These calculated values have been blurred a little, so none is exact.

Checked the approximate HSE double acceptor level (2-/1-) above Ev for the La-Y pair (La_Hf–Y_Hf) in hafnon (hafnium(IV) silicate) and got about 0.84 eV.
In approximate HSE, the transition level (3+/4+) below Ec associated with an oxygen divacancy (V_O–V_O) in rocksalt magnesium monoxide is 4.40 eV.
[approximate r2SCAN+rVV10 with HSE06 band edges] The CBO (WO3 relative to SiGe) for the tetragonal WO3(001)/cubic SiGe(110) interface is -1.45 eV.
The short answer is that the approximate r²SCAN impurity segregation energy (interface minus bulk Si0.5Ge0.5) for As incorporated on Ge or Si sites at the boundary between the Si0.5Ge0.5 layer and the underlying Si(001) (1.69×10¹⁴ per cm²) (remark: the alloy is an ordered stand-in) is 0.0 eV.
Using approximate r2SCAN+rVV10 with HSE06 band edges, we find that the CBO (WTe2 relative to MoS2) for a WTe2/MoS2 van der Waals heterostructure is 1.2 eV.
In this work, the Gibbs energy of GB segregation for the Cu host with B solute at T = 500 K at the approximate r²SCAN level is about -1.25 eV.
At the approximate r2SCAN+rVV10 level, the interfacial cleavage energy for the Cu(111)–InTaO4(010) interface (remark: this method failed a lab check: a work of adhesion's change between two substrates) is about 1.97 J m-2.
We consider R-3m Ti8C5(0001) on P63/mmc Ta4AlC3(0001), for which the approximate r2SCAN+rVV10 work of separation (WoS) is about 5.6 J m-2.
This section concerns the Mg-vacancy pair (Mg_Ga–V_N) in wurtzite gallium mononitride (P63mc), whose lowest total energy found for defects 3.73 Å apart minus that of the nearest pair in the +2 charge state in approximate r²SCAN is about 0.28 eV.
For the In0.25Ga0.75N-on-GaN(0001) heterointerface, the VBO (In0.25Ga0.75N relative to GaN) expected from approximate HSE is 0.38 eV.
Within the approximate r²SCAN approximation, the double acceptor level (2-/1-) above Ev for Ti on Al's site next to Zn on Al's site in alpha-Al2O3 (R-3c) takes the value about 6.48 eV.
In approximate dielectric-dependent hybrid+SOC, the CBO (KTaO3 relative to Ba0.5Ca0.5Zr0.5Hf0.5O3) associated with the Ba0.5Ca0.5Zr0.5Hf0.5O3/KTaO3 interface grown on Ba0.5Ca0.5Zr0.5Hf0.5O3(001) (remark: this method failed a lab check: barrier for electrons) is about -1.7 eV.
With the approximate HSE06 (Ansatz, on a learned potential's structure, mesh ang: 24) functional, the E_seg per defect for the second variant of the (21-30) grain boundary in ruthenium with carbon occupying interstice 1 works out to -1.33 eV.
Within approximate r²SCAN, the ΔEm for 3D migration for B migration by the interstitial mechanism in AlAs (F-43m, zinc-blende, charge +1) comes to 0.26 eV.
For a SnSe2/GeI2 van der Waals heterostructure (remark: this method failed a lab check: barrier for holes), the VBO (GeI2 relative to SnSe2) at the approximate r2SCAN+rVV10 with HSE06 band edges level of theory is 0.4 eV.
At the approximate HSE level, the binding energy Eb (energy released on pairing) for neutral defects for the Ti-vacancy pair (Ti_Zr–V_O) in monoclinic zirconium(IV) oxide (P21/c) is 1.1 eV.
This section concerns Cr_i migration in 3C-carborundum (1+ charge state, unpaired electrons: 5), whose ΔEm for 3D migration in approximate HSE is 3.16 eV.
